Neural-network predictions.

La3Ni4Mg2 in C2/m
functional: ML-DFT-r2SCAN
formation energy: -0.2 eV/atom

amorphous Te0.41As0.38Ge0.21
functional: ML-r²SCAN+rVV10
remark: a learned potential made the glass
density: 5.2 g/cm³

La4SiSn2(100) surface in I-42d
functional: ML-r²SCAN+rVV10
surface energy: 1.0 J/m2

TlHf3Se3 in R-3
functional: ML-DFT-HSE06
estimated band gap: 0.0 eV

salt of tartar (K2CO3) in P-1
functional: ML-DFT-r2SCAN
electronic permittivity: 2.3

amorphous B0.39Ge0.26Na0.25Zr0.1Ox
functional: ML-r²SCAN+rVV10
remark: a learned potential made the glass
density: 3.2 g/cm³

amorphous Se0.72Ag0.28
functional: ML-r²SCAN+rVV10
remark: a learned potential made the glass
Young's modulus: 27 GPa

NbCd2 in Imma
functional: ML-DFT-r2SCAN
estimated band gap: 0.0 eV